Surrogate-model predictions

## R-3m Bi(01-12) on Fm-3m TiN(100)
estimated r²SCAN+rVV10 results
interfacial work of separation: 0.83 J m-2

## Pm-3n Mo3Ga(100) on Pm-3m NiAl(111)
estimated r²SCAN+rVV10 results
interfacial work of separation: 4.39 J m-2

## nickel disilicide (111)/Sc5Si3(0001) interface
estimated r²SCAN+rVV10 results
interfacial work of separation: 2.67 J m-2

## lithium(110) on indium oxide (110) (bixbyite type)
estimated r²SCAN+rVV10 results
remark: this method failed a lab check: a work of adhesion's change between two substrates
interfacial work of separation: 2.66 J m-2

## indium(101) on B-terminated aluminium diboride-structured scandium diboride (0001)
estimated r²SCAN+rVV10 results
remark: this method has passed no lab check, and failed one on pairs that react
interfacial work of separation: 2.41 J m-2

## Fm-3m CoSi2(111) on Pm-3m ThRh3(111)
estimated r²SCAN+rVV10 results
interfacial work of separation: 3.73 J m-2

## titanium diantimonide (101)/barium orthovanadate (01-15) interface
estimated r²SCAN+rVV10 results
remark: this method failed a lab check: work of separation
interfacial work of separation: 1.14 J m-2

## dicobalt boride (110)/ZrRh3(110) interface
estimated r²SCAN+rVV10 results
interfacial work of separation: 4.05 J m-2